Approximate values from a learned model for real and hypothetical materials (not first-principles results):

Task: estimate the ML-r²SCAN+rVV10 result for monoclinic BiY3S6 (space group C2/c, no. 15).
Answer: enthalpy of formation -1.91 eV per atom

Q: What does ML-r²SCAN with HSE06's shift give for amorphous Si0.69B0.17Al0.14O1.85 (remark: a learned potential made the glass; this method failed a lab check)?
A: The estimated Tauc bandgap E_g is 7.46 eV.

Q: What does ML-r2SCAN give for hexagonal Ta4OsC3 (space group P63/mmc, no. 194)?
A: The shear modulus of elasticity is 158 GPa.

Task: estimate the ML-r²SCAN+rVV10 with HSE06 band edges result for a F atom occupying an O lattice site (F_{O}) in orthorhombic Mg(N3)2·6H2O (space group Fmmm, no. 69) (remark: further charges may be stable).
Answer: (+/0) CTL above the VBM 2.10 eV

Q: What does ML-r2SCAN give for orthorhombic BaRhPdAl5 (space group Imm2, no. 44)?
A: The enthalpy of formation is -0.68 eV per atom.

Task: estimate the ML-r2SCAN result for LiAc(SO4)2 (space group C2/c).
Answer: shear modulus of elasticity 27.8 GPa

Task: estimate the ML-r2SCAN result for trigonal LiMgZr6Al3C10 (space group P-3m1, no. 164).
Answer: shear modulus of elasticity 118 GPa

Task: estimate the ML-r2SCAN result for hexagonal NbAl5ZnFe5 (space group P-6, no. 174).
Answer: incompressibility 125 GPa

Q: What does ML-r²SCAN with HSE06 band edges give for Ti3SiC2 in contact with InAs(110) (remark: this method failed a lab check)?
A: The Φ_Bn is -0.56 eV.

Q: What does ML-HSE06 give for a (110) slab of cubic Cs2HfBr6 (space group Fm-3m, no. 225) (from the bulk band edges)?
A: The VBM depth below vacuum is 7.47 eV.

Q: What does ML-r²SCAN+rVV10 give for amorphous gallium scandium oxynitride (Sc/(Ga+Sc) = 0.44, N/(N+O) = 0.15) (remark: a learned potential made the glass)?
A: The formation energy E_f is -2.54 eV per atom.

Task: estimate the ML-r2SCAN result for a dilute Rh dopant in A15 W.
Answer: heat of solution ΔH_sol from the pure element -0.01 eV

Q: What does ML-r2SCAN give for SrZnPF (space group P4/nmm)?
A: The conduction-band effective mass is 0.29 m0.

Q: What does ML-r²SCAN+D3 give for amorphous Se0.32Te0.3Sb0.14Ge0.13Si0.11 (remark: a learned potential made the glass)?
A: The estimated energy gap excluding band tails is 1.37 eV.

Q: What does ML-r²SCAN+U, with HSE06's ε∞ give for orthorhombic TiVO3 (space group Pnma, no. 62)?
A: The static k value is 29.8.

Task: estimate the ML-r²SCAN+D3 result for amorphous Se0.62Ge0.2As0.18 (remark: a learned potential made the glass).
Answer: energy of formation -0.11 eV per atom

Task: estimate the ML-r2SCAN result for tetragonal PbS2 (space group I4/mcm, no. 140).
Answer: shear modulus of elasticity 25.1 GPa

Task: estimate the ML-r2SCAN result for a (0001) slab of rhombohedral Pt5Sn4Sb (space group R-3m, no. 166).
Answer: workfunction 4.52 eV

Q: What does ML-r²SCAN with HSE06 band edges give for Ge on B's site in Li3BSe3 (space group P-1) (remark: further charges may be stable)?
A: The (0/-) CTL above the VBM is 1.81 eV.

Task: estimate the ML-r²SCAN+rVV10 result for C16H12N2O8Sn (space group Fdd2).
Answer: shear modulus of elasticity 7.3 GPa

Q: What does ML-r2SCAN give for a (0001) slab of hexagonal TcMnAu6 (space group P-6m2, no. 187)?
A: The specific surface energy is 1.04 J m⁻².

Q: What does ML-r²SCAN+D3 give for amorphous As0.55Te0.26S0.12Se0.07 (remark: a learned potential made the glass)?
A: The energy of formation is 0.08 eV per atom.

Q: What does ML-r²SCAN and r²SCAN+rVV10 give for monoclinic MgZn2Se3 (space group Cc, no. 9)?
A: The ε_∞ is 5.55.

Q: What does ML-r²SCAN with HSE06 band edges give for HfRu on CdTe(001) (remark: this method failed a lab check)?
A: The Φ_Bn is 0.46 eV.

Task: estimate the ML-r2SCAN result for a (01-15) slab of rhombohedral CaNa2(CO3)2 (space group R-3, no. 148) (from the bulk band edges).
Answer: VBM depth below vacuum 5.90 eV

Q: What does ML-r²SCAN with HSE06 band edges give for YZn12 on c-BN(001) (remark: this method failed a lab check)?
A: The Φ_Bn is 3.22 eV.

Q: What does ML-r²SCAN+rVV10 give for a (021) slab of orthorhombic YNi3 (space group Pmmn, no. 59)?
A: The workfunction is 3.70 eV.

Q: What does ML-r²SCAN+rVV10 give for two-layer NbCl3 (remark: this method failed a lab check)?
A: The separation work is 0.208 J m⁻².

Task: estimate the ML-r²SCAN with HSE06 band edges result for Sc in contact with GaN(000-1) (remark: this method failed a lab check).
Answer: Φ_Bn 0.28 eV

Q: What does ML-r2SCAN give for monoclinic TmAg5Mo2Pt2O14 (space group P2/c, no. 13)?
A: The conduction-band effective mass is 1.80 m0.

Q: What does ML-r2SCAN give for HfSn on AlGaN2(000-1)?
A: The interfacial energy is -0.19 J m⁻².

Q: What does ML-r2SCAN give for tetragonal Ta2RuPd (space group P4/mmm, no. 123)?
A: The electron-phonon resistivity at 300 K is 20.8 μΩ·cm.